# Neural-network predictions for known or invented materials (not first-principles results)

1L ZrS2 in contact with Mo(111) | ML-r2SCAN+rVV10 with HSE06 band edges (remark: this method failed a lab check) | electron barrier 0.5 eV